Within ML-DFT-r2SCAN, Ca$_3$PtAu [C2/m] is found to have a lowest plasmon energy ħω_pl of 9.5 eV.

BaZn$_2$AlSi [Imm2] was studied in ML-r2SCAN+rVV10, where its volumetric mass density equals 5.05 g/cc.